Machine-learning estimates, not calculations

Compound  Symmetry  System  Functional  Result
θ-alumina  C2/m  nearest-neighbor Li$_\text{Al}$–Li$_\text{Al}$ pair  ML-estimated HSE06 hybrid DFT  E$_b$ ((Li$_\text{Al}$–Li$_\text{Al}$)[+] formed from Li$_\text{Al}$[0] + Li$_\text{Al}$[+], positive if bound) 1.15 eV
monoclinic ZrO2  P21/c  C on O's site next to In on Zr's site  estimated HSE06 hybrid DFT  E$_b$ ((C$_\text{O}$–In$_\text{Zr}$)[3-] formed from C$_\text{O}$[2-] + In$_\text{Zr}$[-], positive if bound) -0.18 eV
monoclinic hafnium oxide  P2$_1$/c  nearest-neighbor F$_\text{O}$–K$_\text{i}$ pair  ML-HSE06 hybrid DFT  E$_b$ ((F$_\text{O}$–K$_\text{i}$)[0] formed from F$_\text{O}$[+] + K$_\text{i}$[-], positive if bound) 0.75 eV
β-gallium oxide  C2/m  nearest-neighbor Y$_\text{Ga}$–Zr$_\text{Ga}$ pair  surrogate HSE06 hybrid DFT  E$_b$ (neutral pair from neutral constituents, positive if bound) 0.07 eV